Machine-learning estimates, not calculations

Mg in place of one In atom next to a Na atom occupying an In site in bixbyite In2O3 [Ia-3] was studied in surrogate HSE06, where its fixed-charge binding energy (q = -1) equals 0.9 eV.
Within ML-predicted HSE06, the 1NN complex of the Ge_Ga substitutional defect with the Sc-on-Zn substitution in InGaZnO4 [P2/m] (an ordered alloy) is found to have a pair binding energy at total charge +2 of -0.27 eV.
Within ML-predicted HSE06, a single Se atom replacing Si and Be substituting for Si side by side in silicon is found to have a binding energy associated with Be_Si(-2) + Se_Si(+2) → Be_Si–Se_Si(0) of 2.11 eV.
The 1NN complex of a single Fe atom replacing Al with In at a site normally held by Al in theta-Al2O3 was studied in ML-estimated HSE06, where its neutral-state association energy equals 0.02 eV.
Within ML-estimated HSE06, Ba substituting for Ga next to Mg on the Ga site in zinc-blende GaAs [F-43m] is found to have a Fermi-level-dependent binding energy at the conduction band's bottom of -0.19 eV.
One W atom in place of a host Cd atom immediately neighbouring C at a site normally held by Te in zinc-blende CdTe was studied in surrogate HSE06, where its equilibrium binding energy at mid-gap equals 1.5 eV.
B on Al's site next to O on N's site in wurtzite AlN [P63mc] was studied in estimated HSE06, where its binding energy (positive if they attract) (Fermi level at the conduction band's bottom) equals 0.9 eV.
Within estimated HSE06, a complex of an As atom occupying an O site and In on the Hf site in baddeleyite-type HfO2 is found to have a binding energy (positive if they attract) (Fermi level at the host's own trapped hole's level) of 1.38 eV.
Ga on Si's site next to Zn on Si's site in 4H-SiC was studied in surrogate HSE06, where its fixed-charge binding energy (q = -3) equals -1.01 eV.
A S atom occupying an O site next to a Zn_Zr substitution in zircon-type ZrSiO4 was studied in surrogate HSE06, where its fixed-charge binding energy (q = +4) equals 3.7 eV.
Within surrogate HSE06, Sn on Ge's site next to a vacancy of O in quartz-type GeO2 is found to have a binding energy (attraction positive) for Sn_Ge(0) + v_O(+2) → Sn_Ge–v_O(+2) of 0.28 eV.
Within estimated HSE06, the nearest-neighbour configuration of the W_Hf substitutional defect and substitutional B on the Hf site in Hf0.5Zr0.5O2 in hafnia's polar orthorhombic form, with Hf and Zr in alternate (001) planes is found to have a binding energy (positive if they attract) (B_Hf(-1) + W_Hf(+1) → B_Hf–W_Hf(0)) of 0.6 eV.
The C_i defect in the first coordination shell of an extra Fe atom between lattice sites in diamond (C) was studied in ML-predicted HSE06, where its complex binding energy, C_i(0) + Fe_i(+1) → C_i–Fe_i(+1) equals 3.42 eV.
C on the O site next to Sn on the Zn site in wurtzite ZnO was studied in ML-predicted HSE06, where its binding energy (positive if they attract) (C_O(-1) + Sn_Zn(+2) → C_O–Sn_Zn(+1)) equals 1.98 eV.
Within ML-HSE06, substitutional C on the Sc site adjacent to a single Zr atom replacing Sc in cubic Sc2O3 [Ia-3] is found to have a charge-neutral pair binding energy of 2.29 eV.
Within estimated HSE06, Ba at a site normally held by Mo paired with interstitial Cu at nearest-neighbour distance in bulk 2H-MoS2 is found to have an equilibrium binding energy at the conduction band's bottom of 0.73 eV.